Properties predicted by machine learning for possibly hypothetical materials:

When TcCo2In4 (P4/mmm) is calculated with ML-HSE, the predicted band gap is 0.0 eV. When Na4(O2)Br2 (I4/mmm) is calculated with ML-r2SCAN+rVV10, the shear modulus is 16 GPa. We ran ML-r²SCAN on SrGaCu4BPd3 (P6/mmm) and found that its bare plasma frequency ω_pl is 4.6 eV. When Ti47ReGe48 (Pm) is calculated with ML-r²SCAN, the predicted band gap is 0.0 eV. When a Ga(100) (Cmce)/Y3TaO7(110) (C222_1) Schottky contact is calculated with ML-r2SCAN+rVV10 with HSE06 band edges (remark: this method failed a lab check), the Schottky barrier height for electrons is 1.1 eV. We ran ML-HSE on Cl on O's site in ZnO (F-43m) (remark: further charges may be stable) and found that its (0/-) CTL above the VBM is 3.0 eV. When a Hf3Ge2/GaAs(110) Schottky junction is calculated with ML-r²SCAN, the interfacial energy per unit area (γ_int) is 0.7 J/m². We ran ML-r²SCAN on AlYSiScOx glass (Al:Y:Si:Sc = 72:15:9:4) (remark: a learned potential made the glass) and found that its formation energy E_f is -3.2 eV atom⁻¹. When Sn3MoO6 (P6_322) is calculated with ML-r2SCAN+rVV10, the heat of formation is -1.7 eV atom⁻¹. We ran ML-r2SCAN with hybrid band edges on a-Pr0.8In0.2O1.5 on MoS2 monolayer (remark: a learned potential made the glass; this method failed a lab check; 4f levels left out) and found that its conduction band offset (CBO, Pr0.8In0.2O1.5 relative to MoS2) is 3.0 eV. When amorphous Co84B14Fe2 is calculated with ML-r²SCAN (remark: a learned potential made the glass; the modulus is about 15% above a fully relaxed glass's), the modulus of elasticity in tension is 166 GPa. When ScCu2Te2 (Pnma) is calculated with ML-r²SCAN, the high-frequency dielectric constant ε_∞ (r2SCAN) is 15. We ran ML-r2SCAN+rVV10 with HSE06 band edges on Cmcm BaCu4S3(010) on P63/mmc MoTe2(0001) and found that its VBO (BaCu4S3 relative to MoTe2) is 0.7 eV. We ran ML-r2SCAN+rVV10 on Sn(100) on CaF2(110) (fluorite structure) (remark: this method failed a lab check) and found that its W_sep is 0.3 J/m². We ran ML-BEEF-vdW, on RPBE's structures on the (001) surface plane of Ba5Hg3O (P4/nmm) and found that its CO adsorption energy (BEEF-vdW) is -0.6 eV. We ran ML-r2SCAN+rVV10 with HSE06 band edges on Pt3Sn(111) on a GeO2(0001) (quartz structure) substrate and found that its Schottky barrier height for electrons is 0.8 eV.